Rough figures, taken from calculations and perturbed at random

[approximate HSE06] baddeleyite-type hafnium oxide, Mg_Hf-In_Hf complex: complex binding energy (> 0 is attractive) for In_Hf⁻ + Mg_Hf⁰ → (In_Hf–Mg_Hf)⁻ = 0.62 eV